Surrogate-model predictions

ML-r2SCAN+rVV10 gives CuZn (110)/rutile-structured ruthenium dioxide (100) (remark: this method has passed no lab check, and failed one on pairs that react) an ideal work of separation of 1.93 J/m^2.

ML-r2SCAN+rVV10 gives vanadium (100) on a dysprosium oxytelluride (101) substrate (remark: this method failed a lab check: work of separation) an ideal work of separation of 1.96 J/m^2.

ML-r2SCAN+rVV10 gives Pm-3m AuZn(110) on Fm-3m ScN(100) (remark: this method failed a lab check: work of separation) an ideal work of separation of 1.25 J/m^2.

ML-r2SCAN+rVV10 gives PtSb (10-11) on a platinum (111) substrate an ideal work of separation of 2.79 J/m^2.